Output of a DFT surrogate for known or invented materials.

Within ML-r²SCAN, a-Fe$_{77}$Zr$_{14}$B$_{9}$ (remark: a learned potential made the glass) is found to have a formation energy per atom (E$_{form}$) of 0.05 eV atom⁻¹.